formula & space group & system & theory & remark & result \\
\hline
Ti2Cu3 on CdZnTe2(001) & - & - & ML-r2SCAN with HSE06 band edges & this method failed a lab check & n-type SBH 0.60 eV \\
SrEuPBr & R3m & - & ML-r2SCAN+rVV10 & - & bulk modulus B 38.0 GPa \\
HfAl$_3$Si & Cmcm & (001)-oriented surface & ML-r2SCAN meta-GGA & - & E$_{surf}$ 1.30 J m-2 \\
LaMoBO$_6$ & P2$_1$/c & La$_{\mathrm{i}}$ & ML-HSE06 hybrid DFT & further charges may be stable & (+/0) charge transition level above the VBM 3.92 eV \\
Na$_2$Cu$_4$S$_3$ & C2/m & Mg$_{\mathrm{S}}$ & ML-HSE06 hybrid DFT & further charges may be stable & (0/−) charge transition level above the VBM 0.54 eV \\
CoRh$_3$Pt$_2$ & C2/m & - & ML-r2SCAN meta-GGA & - & shear modulus μ 121 GPa \\
Li$_2$Sc$_3$MgB$_3$ & Cmcm & - & ML-r2SCAN meta-GGA & - & shear modulus μ 39.0 GPa \\
zinc germanium phosphide (ZnGeP$_2$) & I$\bar{4}$2d & C$_{\mathrm{P}}$ & ML-r2SCAN with HSE06 band edges & further charges may be stable & (0/−) charge transition level above the VBM 0.02 eV \\
Al3P & Pm-3n & - & ML-PBEsol with spin–orbit coupling & - & intrinsic resistivity at 300 K 11.5 μΩ-cm \\
ZnAl$_2$GeAs$_4$ & P$\bar{4}$2m & V$_{\mathrm{Zn}}$, in the growth regime where the defect forms most readily & ML-r2SCAN+rVV10 with HSE06 band edges & further charges may be stable & midgap formation energy 1.92 eV \\
Na$_4$OsH$_6$ & R$\bar{3}$c & V$_{\mathrm{Na}}$, in the growth regime where the defect forms most readily & ML-r2SCAN+rVV10 with HSE06 band edges & further charges may be stable & midgap formation energy 0.98 eV \\
KHgSnTe$_3$ & Cm & - & ML-r2SCAN+rVV10 & - & CBM effective mass 0.37 m₀ \\
TlSr$_2$YBr$_8$ & P2/m & - & ML-r2SCAN+rVV10 & - & CBM effective mass 1.75 m₀ \\
β-Al$_{0.5}$In$_{0.25}$Ga$_{1.25}$O$_3$/β-(Al$_{0.375}$Ga$_{0.625}$)$_2$O$_3$ grown on β-Al$_2$O$_3$(001) & - & - & an ML model of a dielectric-dependent hybrid with spin–orbit coupling & this method failed a lab check & barrier height for holes going from β-Al$_{0.5}$In$_{0.25}$Ga$_{1.25}$O$_3$ to β-Al$_{0.75}$Ga$_{1.25}$O$_3$ 0.20 eV \\
Zn$_5$Fe$_2$ & C2/m & Fe–Zn antisite pair, charge: 0 & ML-r2SCAN meta-GGA & - & formation energy of a close antisite pair 0.04 eV \\
MnRu$_{15}$B$_{24}$ & P3m1 & - & ML-r2SCAN meta-GGA & - & bulk modulus B 310 GPa \\
As$_2$Fe$_3$Pt$_3$ & Pmmm & (112)-oriented surface & ML-r2SCAN meta-GGA & - & E$_{surf}$ 0.92 J m-2 \\
Cu$_2$HfO$_5$ & C2/m & (112)-oriented surface & ML-r2SCAN+rVV10 & - & E$_{surf}$ 0.79 J m-2 \\
a-Zr$_{0.9}$Al$_{0.1}$O$_{1.95}$ in contact with Si & - & - & ML-r2SCAN with hybrid band edges & a learned potential made the glass; this method failed a lab check & conduction band discontinuity (Zr$_{0.9}$Al$_{0.1}$O$_{1.95}$ minus Si) 1.16 eV \\
Ca$_3$UN$_4$ & I4/mmm & - & ML-r2SCAN meta-GGA & - & shear modulus μ 80 GPa \\
Co4 Hf1 Tb1 & F-43m, no. 216 & (110) surface & ML-r2SCAN meta-GGA & - & work function Φ 3.77 eV \\
NaLa2MoO6 & P21/c & - & ML-r2SCAN+U & - & shear modulus μ 49 GPa \\
tellurium (Te) & I4$_1$/amd & W at infinite dilution & ML-r2SCAN meta-GGA & - & heat of solution with respect to the pure elemental solute 1.84 eV \\
Tl$_3$RhF$_6$ & Fm$\bar{3}$m & - & ML-r2SCAN+rVV10 & - & CBM effective mass 0.76 m₀ \\